Crystal & Space group & Method & E$_{onset}$ (direct absorption, α = 10/μm) [eV] \\
\hline
monoclinic C2H4AgN3S2 & P2_1/c & ML-r2SCAN+rVV10 shifted to the HSE06 gap & 4.26 \\
orthorhombic rubidium sodium selenide Rb$_{3}$NaSe$_{2}$ & Ibam & ML-r2SCAN+rVV10 shifted to the HSE06 gap & 3.65 \\
rhombohedral RuNb(PO$_{4}$)$_{3}$ & R3c & ML-r2SCAN shifted to the HSE06 gap & 2.52 \\
cubic rubidium protactinium iodide Rb$_{2}$PaI$_{6}$ & Fm$\bar{3}$m & ML-r2SCAN+rVV10 shifted to the HSE06 gap & 5.00 \\
orthorhombic Ga$_{2}$SnTeSe & P2$_{1}$2$_{1}$2$_{1}$ & ML-r2SCAN+rVV10 shifted to the HSE06 gap & 1.79 \\
KSn3OsF3 & Pm-3m & ML-r2SCAN+rVV10 shifted to the HSE06 gap & 2.46 \\
rhombohedral Zn$_{3}$Al$_{2}$TeS$_{5}$ & R3 & ML-r2SCAN shifted to the HSE06 gap & 4.16 \\
trigonal lutetium indium vanadium oxide LuInV$_{2}$O$_{8}$ & P$\bar{3}$m1 & ML-r2SCAN shifted to the HSE06 gap + spin-orbit coupling & 4.98 \\
monoclinic lithium neptunium plutonium sulfide Li$_{2}$NpPuS$_{4}$ & P2/m & ML-r2SCAN shifted to the HSE06 gap & 1.67 \\
monoclinic RbBiClF$_{3}$ & C2/m & ML-r2SCAN shifted to the HSE06 gap & 5.80 \\
Ba2Cu(NbO4)2 & C2/m & ML-r2SCAN shifted to the HSE06 gap & 4.69 \\
NiTeO3 & Pnma & ML-r2SCAN+U shifted to the HSE06 gap & 4.24 \\
monoclinic barium aluminum nitride Ba$_{3}$Al$_{2}$N$_{4}$ & C2/m & ML-r2SCAN shifted to the HSE06 gap & 2.83 \\
CdZnSi2As4 & I-4 & ML-r2SCAN shifted to the HSE06 gap & 2.55 \\
tetragonal bismuth molybdenum oxide Bi$_{2}$MoO$_{6}$ & P4$_{2}$/mnm & ML-r2SCAN shifted to the HSE06 gap & 2.24 \\
monoclinic MoOBr$_{2}$ & C2/c & ML-r2SCAN+U shifted to the HSE06 gap & 1.87 \\
monoclinic potassium bismuth oxide KBiO$_{2}$ & C2/c & ML-r2SCAN shifted to the HSE06 gap & 4.01 \\
triclinic SrNb(BO$_{3}$)$_{2}$ & P$\bar{1}$ & ML-r2SCAN shifted to the HSE06 gap & 3.39 \\
Lu14Mg8Si2O33 & C2 & ML-r2SCAN shifted to the HSE06 gap & 6.64 \\
Ag2Y2GeS6 & C2/m & ML-r2SCAN shifted to the HSE06 gap & 2.77 \\
cubic rubidium lead plutonium oxide Rb$_{4}$PbPu$_{3}$O$_{12}$ & Im$\bar{3}$m & ML-r2SCAN shifted to the HSE06 gap & 2.51 \\
tetragonal Mg$_{3}$In$_{4}$FeSe$_{3}$N$_{5}$ & P4/mbm & ML-r2SCAN shifted to the HSE06 gap & 2.38 \\
orthorhombic Cs$_{2}$GeTeS$_{6}$ & P2$_{1}$2$_{1}$2$_{1}$ & ML-r2SCAN+rVV10 shifted to the HSE06 gap & 3.22 \\
CeCaV2O8 & I-4m2 & ML-r2SCAN shifted to the HSE06 gap & 3.70 \\
tetragonal silver magnesium indium selenide AgMgInSe$_{3}$ & P$\bar{4}$ & ML-r2SCAN+rVV10 shifted to the HSE06 gap & 2.96 \\
orthorhombic lanthanum yttrium telluride La$_{3}$YTe$_{6}$ & Pnnm & ML-r2SCAN+rVV10 shifted to the HSE06 gap & 2.15 \\
trigonal CsSbNb$_{6}$Cl$_{18}$ & P$\bar{3}$1c & ML-r2SCAN shifted to the HSE06 gap & 1.78 \\
monoclinic KCeGa$_{3}$I$_{7}$O$_{3}$ & C2/c & ML-r2SCAN+rVV10 shifted to the HSE06 gap & 5.75 \\
triclinic Li$_{2}$Ag$_{4}$Br$_{3}$Cl$_{3}$ & P1 & ML-r2SCAN shifted to the HSE06 gap & 4.67 \\
monoclinic rubidium lithium scandium fluoride RbLiScF$_{5}$ & C2/c & ML-r2SCAN shifted to the HSE06 gap & 9.49 \\
triclinic C13H14BrAs5 & P-1 & ML-r2SCAN+rVV10 shifted to the HSE06 gap & 3.78 \\
orthorhombic beryllium vanadium nitride Be$_{2}$VN$_{3}$ & Cmc2$_{1}$ & ML-r2SCAN shifted to the HSE06 gap & 3.38 \\